Estimated by a model fitted to DFT

surrogate HSE06 run on hexagonal La2O3, chlorine substituting for oxygen next to phosphorus replacing an oxygen atom finished: pair binding energy at total charge +6 = -0.08 eV
ML-estimated HSE06 run on HfZrO4 (space group Pc), boron at a hafnium site next to tungsten on the hafnium site, an ordered alloy finished: binding energy of the complex formed via B_Hf(-1) + W_Hf(0) → B_Hf–W_Hf(-1) = 0.25 eV